Estimates for ideal, clean interfaces

P4/mmm TiAl (001) grown on Cmcm DyCl3 (021); ML-r2SCAN+rVV10 (remark: this method failed a lab check: work of separation); work of interfacial separation: 1.38 J/m2
α-cristobalite-type SiO2 (101) covered by Ce (111); ML-r2SCAN+rVV10 (remark: this method failed a lab check: a work of adhesion's change between two substrates); work of separation (WoS): 0.6 J/m2
I4/mcm Nb5Ge3 (110) grown on Pm-3m TbHg (110); ML-r2SCAN+rVV10; work of interfacial separation: 2.87 J/m2
Immm K2PtS2(001) on I4/mmm Bi2O2Te(112); ML-r2SCAN+rVV10; work of interfacial separation: 0.62 J/m2
Pnma Ni2Si (101) grown on I4/mcm Mo2B (101); ML-r2SCAN+rVV10; work of interfacial separation: 4.77 J/m2
F-43m InP (100) grown on Cmce LaOS (201); ML-r2SCAN+rVV10; work of interfacial separation: 1.04 J/m2
Pm-3m HoRh (100) grown on Pm-3m NbO (100); ML-r2SCAN+rVV10; work of interfacial separation: 4.17 J/m2
I4/mmm In(001) on I4/mcm Ta2B(101); ML-r2SCAN+rVV10; work of interfacial separation: 2.8 J/m2
Pnma YFeO3 (100) grown on I4/mmm CsAuCl3 (112); ML-r2SCAN+rVV10; work of interfacial separation: 0.67 J/m2
P4/mmm SrNb4O6(001) on Fd-3m Ge(110); ML-r2SCAN+rVV10 (remark: this method failed a lab check: work of separation); work of interfacial separation: 1.29 J/m2
Fm-3m CaO (100) grown on I4/mcm Ba3SiO5 (001); ML-r2SCAN+rVV10; work of interfacial separation: 0.63 J/m2
Pm-3m PaIr3 (110) grown on P63/mmc Cd (10-11); ML-r2SCAN+rVV10; work of interfacial separation: 3.21 J/m2
Cmcm Zr3AlN (021) grown on Fd-3m Ti2C (100); ML-r2SCAN+rVV10; work of interfacial separation: 3.45 J/m2
I-42d AgAlTe2(101) on P3121 BiPO4(10-10); ML-r2SCAN+rVV10; work of interfacial separation: 0.76 J/m2
C2/c Ba2ZnO3(001) on Fd-3m ZnGa2O4(100); ML-r2SCAN+rVV10; work of interfacial separation: 2.15 J/m2
Pbam Y4C5 (100) grown on Fm-3m Ni (100); ML-r2SCAN+rVV10; work of interfacial separation: 2.3 J/m2
Pna21 BeSiN2 (100) grown on P21/c ZrO2 (110); ML-r2SCAN+rVV10; work of interfacial separation: 2.13 J/m2
Im-3m W (100) grown on I4/mcm CsN3 (112); ML-r2SCAN+rVV10 (remark: this method failed a lab check: work of separation); work of interfacial separation: 1.42 J/m2
Cmcm ZrSi2 (021) grown on F-43m GaAs (110); ML-r2SCAN+rVV10 (remark: this method failed a lab check: work of separation); work of interfacial separation: 1.21 J/m2
Pm-3n Mo3Si (100) grown on Pnma BaBr2 (100); ML-r2SCAN+rVV10 (remark: this method failed a lab check: work of separation); work of interfacial separation: 0.9 J/m2
P42/mnm MoO2 (100) grown on P-62m Pd2Ge (10-10); ML-r2SCAN+rVV10; work of interfacial separation: 1.09 J/m2
Ti2N (111) covered by Pd (001); ML-r2SCAN+rVV10 (remark: this method has passed no lab check, and failed one on pairs that react); work of separation (WoS): 4.03 J/m2
Fm-3m Al (110) grown on Pnma YFeO3 (001); ML-r2SCAN+rVV10 (remark: this method failed a lab check: work of separation); work of interfacial separation: 2.34 J/m2
P4/nmm ZrSiS (001) grown on Fm-3m ScSb (100); ML-r2SCAN+rVV10; work of interfacial separation: 0.45 J/m2